According to ML-r²SCAN+rVV10 with HSE06 band edges, monolayer SnSe2 on Ti(11-20) (remark: this method failed a lab check) has an electron barrier of 0.25 eV.